crystal; symmetry; case; functional; remark; result
orthorhombic MnFe2Sn3 intermetallic; No. 65; (001) surface plane; ML-r2SCAN; -; surface energy 1.03 J/m2
TlSrSb3Si2O13; P-31m; (2-1-11) surface, from the bulk band edges; ML-r2SCAN; -; ionization energy 7.01 eV
Ga0.4375In0.5625As/GaSb, strained to InP (001); -; -; ML-HSE06+SOC; this method failed a lab check; electron barrier from the first layer into the second 0.89 eV
orthorhombic Sc2SnS5 (scandium tin sulfide); No. 55; -; ML-r2SCAN; -; mean electron effective mass 0.36 m_e
monoclinic TlTeO2; No. 11; (010) surface plane; ML-r2SCAN; -; ionization energy 5.13 eV
trigonal CaTiTeO6; No. 149; La substituting for Ca (La_Ca), in the growth that favours it most; ML-r²SCAN with HSE06 band edges; further charges may be stable; formation energy with Fermi level in mid gap -0.74 eV
Cd dissolved in Al at 700 K; -; -; ML-r2SCAN; -; free energy of segregation to grain boundaries -0.37 eV
Zn0.1875Cd0.8125Se/Zn0.5625Cd0.4375Se on GaSb(001); -; -; ML-HSE06+SOC; this method failed a lab check; hole barrier from the first layer into the second -0.12 eV
orthorhombic K2Mg3Ni3O7 (potassium magnesium nickel oxide); No. 58; (010) surface plane; ML-r2SCAN; -; ionization energy 1.97 eV
tetragonal TaRh5Al4 intermetallic; No. 123; -; ML-r2SCAN; -; plasma frequency 4.62 eV
amorphous Ga91In5W4 oxide; -; -; ML-r2SCAN; a learned potential made the glass; static dielectric constant 11.6
Hf5Si3 on 3C-SiC(110); -; -; ML-r²SCAN with HSE06 band edges; this method failed a lab check; electron barrier 0.46 eV